Estimates for ideal, clean interfaces

Ca(001) on SrO-ended SrTiO3(001) (cubic perovskite structure) by ML-r²SCAN+rVV10 (remark: this method failed a lab check: a work of adhesion's change between two substrates) => work of separation W_sep 0.64 J/m2
Fd-3m MgAl2O4(110) on Pnnm InS(100) by ML-r²SCAN+rVV10 => work of separation W_sep 0.57 J/m2
Pt(001) on TiSi2(111) (C54 type) by ML-r²SCAN+rVV10 (remark: this method has passed no lab check, and failed one on pairs that react) => work of separation W_sep 4.56 J/m2
cubic YMg(100)/kesterite Cu2ZnSnS4(100) interface by ML-r²SCAN+rVV10 (remark: this method failed a lab check: work of separation) => work of separation W_sep 3.82 J/m2
Pm-3m Pd3Sn(111) on P4/nmm PrOI(001) by ML-r²SCAN+rVV10 (remark: this method failed a lab check: work of separation) => work of separation W_sep 0.41 J/m2
hexagonal NbN(10-12)/hexagonal MoN(10-10) interface by ML-r²SCAN+rVV10 => work of separation W_sep 4.96 J/m2
C2/m TiO(20-1) on I41/amd Sn(100) by ML-r²SCAN+rVV10 => work of separation W_sep 1.58 J/m2
Pm-3m Sc3InN(110) on I-42d AgGaSe2(101) by ML-r²SCAN+rVV10 (remark: this method failed a lab check: work of separation) => work of separation W_sep 2.08 J/m2
trigonal HfTe2(0001)/hexagonal Pt2B(10-10) interface by ML-r²SCAN+rVV10 => work of separation W_sep 0.88 J/m2
P63/mmc Ti2GaC(0001) on P4/mbm YB4(110) by ML-r²SCAN+rVV10 => work of separation W_sep 4.54 J/m2
rhombohedral B13C2(01-12)/cubic YPd3(111) interface by ML-r²SCAN+rVV10 => work of separation W_sep 3.55 J/m2
hexagonal Co(10-11)/orthorhombic Co2Si(001) interface by ML-r²SCAN+rVV10 => work of separation W_sep 4.24 J/m2
La(111) on CrB-structured VB(111) by ML-r²SCAN+rVV10 (remark: this method has passed no lab check, and failed one on pairs that react) => work of separation W_sep 3.01 J/m2
tetragonal Nb5Te4(110)/cubic Nb3Sn(100) interface by ML-r²SCAN+rVV10 => work of separation W_sep 1.79 J/m2
rhombohedral InSe(0001)/orthorhombic LaCrO3(110) interface by ML-r²SCAN+rVV10 => work of separation W_sep 0.36 J/m2
Fm-3m Pt(100) on R-3m YOF(01-12) by ML-r²SCAN+rVV10 (remark: this method failed a lab check: work of separation) => work of separation W_sep 1.07 J/m2
cubic ScAl3(110)/hexagonal NbAu2(10-10) interface by ML-r²SCAN+rVV10 => work of separation W_sep 3.51 J/m2
cubic GeTe(111)/cubic PbS(100) interface by ML-r²SCAN+rVV10 => work of separation W_sep 0.36 J/m2
tetragonal TiAlN2(110) [rock salt (100)]/cubic Ir(110) interface by ML-r²SCAN+rVV10 => work of separation W_sep 3.27 J/m2
cubic TiNiSn(110)/rhombohedral LaSb5O12(10-14) interface by ML-r²SCAN+rVV10 => work of separation W_sep 2.69 J/m2
tetragonal TaP(001)/rhombohedral LaAlO3(01-12) interface by ML-r²SCAN+rVV10 (remark: this method failed a lab check: work of separation) => work of separation W_sep 1.96 J/m2
TaN(10-10) [P-62m]/perovskite CaSnO3(001) interface by ML-r²SCAN+rVV10 (remark: this method failed a lab check: work of separation) => work of separation W_sep 3.41 J/m2
Ba(110) on CaMoO4(001) (scheelite structure) by ML-r²SCAN+rVV10 (remark: this method failed a lab check: a work of adhesion's change between two substrates) => work of separation W_sep 0.99 J/m2
trigonal SnS2(0001)/orthorhombic LiC(101) interface by ML-r²SCAN+rVV10 => work of separation W_sep 0.37 J/m2
orthorhombic Sr2Nb2O7(010)/trigonal SrMg2Sb2(0001) interface by ML-r²SCAN+rVV10 => work of separation W_sep 0.96 J/m2
orthorhombic V3B4(001)/tetragonal Ta2Si(101) interface by ML-r²SCAN+rVV10 => work of separation W_sep 5.18 J/m2
tetragonal Ba2TiSi2O8(100)/rhombohedral B(10-11) interface by ML-r²SCAN+rVV10 => work of separation W_sep 1.64 J/m2
Pnma GeSe(001) on F-43m ZnS(110) by ML-r²SCAN+rVV10 => work of separation W_sep 0.42 J/m2
hexagonal CuS(0001)/orthorhombic MoO3(100) interface by ML-r²SCAN+rVV10 (remark: this method failed a lab check: work of separation) => work of separation W_sep 0.74 J/m2
cubic BaMoO3(111)/NaTl-type LiGa(111) interface by ML-r²SCAN+rVV10 => work of separation W_sep 1.81 J/m2
cubic ZrC(100)/cubic PbSe(100) interface by ML-r²SCAN+rVV10 (remark: this method failed a lab check: work of separation) => work of separation W_sep 0.74 J/m2
cubic ScPt(110)/face-centered cubic Ni(110) interface by ML-r²SCAN+rVV10 => work of separation W_sep 3.55 J/m2